Surrogate-model predictions

compound & functional & remark & result \\
\hline
cubic zinc selenide (110)/tetragonal copper gallium diselenide (101) stack & ML-estimated r2SCAN+rVV10 & - & interface separation energy 0.37 J/m^2 \\
B2 ErMg(110)/tetragonal Ir$_3$Si(101) stack & ML-estimated r2SCAN+rVV10 & - & interface separation energy 4.28 J/m^2 \\
titanium aluminide (101)/Co-terminated cobalt monosilicide (111) stack & ML-estimated r2SCAN+rVV10 & this method has passed no lab check, and failed one on pairs that react & work of interfacial separation per unit area 3.53 J/m^2 \\
orthorhombic yttrium monosilicide (111)/MoSi2-type TaNi$_2$(112) stack & ML-estimated r2SCAN+rVV10 & - & interface separation energy 3.08 J/m^2 \\